Surrogate-model predictions

compound  symmetry  system  theory  remark  result
HfO2  Pca21  interstitial Ni next to interstitial vanadium (V, which isn't a vacancy)  ML-predicted DFT-HSE06  shallow levels aren't counted  E(4-/5-) - E_VBM 6.02 eV
4H-silicon carbide  P6_3mc  Cl_i–O_C center  ML-predicted DFT-HSE06  shallow levels aren't counted  E(3+/1+) - E_VBM 0.4 eV